Estimated by a model fitted to DFT

Pt3Ge (101)/tantalum disulfide (0001) interface
functional: estimated r²SCAN+rVV10
work of separation W_sep: 1.8 J m⁻²

LaGa2 (0001)/ScRh3 (111) interface
functional: estimated r²SCAN+rVV10
work of separation W_sep: 3.5 J m⁻²

titanium monoboride (001)/gallium telluride (20-1) interface
functional: estimated r²SCAN+rVV10
remark: this method failed a lab check: work of separation
work of separation W_sep: 1 J m⁻²

rhombohedral gallium oxide (10-11)/silica (100) [I-42d] interface
functional: estimated r²SCAN+rVV10
work of separation W_sep: 2.1 J m⁻²

tantalum phosphide (001)/bismuth dioxide (11-1) interface
functional: estimated r²SCAN+rVV10
remark: this method failed a lab check: work of separation
work of separation W_sep: 5.1 J m⁻²

TmIn3 (111)/ZrRu (100) interface
functional: estimated r²SCAN+rVV10
work of separation W_sep: 3.4 J m⁻²

magnesium iodide (0001)/RbLuSe2 (0001) interface
functional: estimated r²SCAN+rVV10
work of separation W_sep: 0.2 J m⁻²

P63/mmc Dy(0001) on R-3c Al2O3(0001)
functional: estimated r²SCAN+rVV10
remark: this method failed a lab check: work of separation
work of separation W_sep: 2.1 J m⁻²

Fm-3m Co2MnAl(100) on Pa-3 PdAs2(100)
functional: estimated r²SCAN+rVV10
work of separation W_sep: 2.8 J m⁻²

Nb5B6 (010)/KInTe2 (211) interface
functional: estimated r²SCAN+rVV10
remark: this method failed a lab check: work of separation
work of separation W_sep: 2.2 J m⁻²

palladium monogermanide (111)/magnesium diboride (10-11) interface
functional: estimated r²SCAN+rVV10
work of separation W_sep: 2.2 J m⁻²

Pm-3m ZrIr3(100) on Cmcm TlI(111)
functional: estimated r²SCAN+rVV10
remark: this method failed a lab check: work of separation
work of separation W_sep: 1.4 J m⁻²

Ti2AlC (0001)/barium fluoride (111) interface
functional: estimated r²SCAN+rVV10
remark: this method failed a lab check: work of separation
work of separation W_sep: 1.2 J m⁻²

palladium silicide (11-21)/ruthenium (0001) interface
functional: estimated r²SCAN+rVV10
work of separation W_sep: 4.2 J m⁻²

bcc tungsten (111)/zirconium nitride (100) interface
functional: estimated r²SCAN+rVV10
work of separation W_sep: 3 J m⁻²

Fm-3m Co(111) on P42/mnm GeO2(110)
functional: estimated r²SCAN+rVV10
remark: this method failed a lab check: work of separation
work of separation W_sep: 1.4 J m⁻²

rock salt-structured tantalum nitride (001) covered by AgMg (110)
functional: estimated r²SCAN+rVV10
remark: this method has passed no lab check, and failed one on pairs that react
work of separation W_sep: 1.6 J m⁻²

titanium disilicide (001) [Fddd]/scandium chloride (0001) interface
functional: estimated r²SCAN+rVV10
remark: this method failed a lab check: work of separation
work of separation W_sep: 0.3 J m⁻²

LaPb3 (111)/yttrium tetraboride (100) interface
functional: estimated r²SCAN+rVV10
work of separation W_sep: 1.7 J m⁻²

dicobalt boride (211)/V2B3 (111) interface
functional: estimated r²SCAN+rVV10
work of separation W_sep: 4.5 J m⁻²

Na4OI2 (001)/cubic carbon (111) interface
functional: estimated r²SCAN+rVV10
work of separation W_sep: 0.4 J m⁻²

Ti6O (10-10)/lithium hexafluorozirconate (10-10) interface
functional: estimated r²SCAN+rVV10
remark: this method failed a lab check: work of separation
work of separation W_sep: 1.3 J m⁻²

nickel diantimonide (010)/niobium arsenide (103) interface
functional: estimated r²SCAN+rVV10
work of separation W_sep: 1.3 J m⁻²

P63/mmc Mo2GaC(10-10) on Fm-3m PbTe(110)
functional: estimated r²SCAN+rVV10
remark: this method failed a lab check: work of separation
work of separation W_sep: 0.8 J m⁻²

Pa-3 CuS2(110) on P4/nmm BaHCl(101)
functional: estimated r²SCAN+rVV10
remark: this method failed a lab check: work of separation
work of separation W_sep: 0.6 J m⁻²

TiIr3 (100)/dimolybdenum boride (101) interface
functional: estimated r²SCAN+rVV10
work of separation W_sep: 6 J m⁻²

LuMg (100)/CaZnF4 (101) interface
functional: estimated r²SCAN+rVV10
remark: this method failed a lab check: work of separation
work of separation W_sep: 2.9 J m⁻²

lutetium pyrosilicate (110)/barium telluride (100) interface
functional: estimated r²SCAN+rVV10
work of separation W_sep: 0.5 J m⁻²

antimony (0001)/bismuth oxide (010) interface
functional: estimated r²SCAN+rVV10
remark: this method failed a lab check: work of separation
work of separation W_sep: 0.3 J m⁻²

MgCu2 (111)/LaMg (111) interface
functional: estimated r²SCAN+rVV10
work of separation W_sep: 2.5 J m⁻²

Fm-3m ScB12(110) on P63/mmc Ta2AlC(0001)
functional: estimated r²SCAN+rVV10
work of separation W_sep: 5 J m⁻²

P21/c ZrO2(110) on P212121 BaGeO3(001)
functional: estimated r²SCAN+rVV10
work of separation W_sep: 1.3 J m⁻²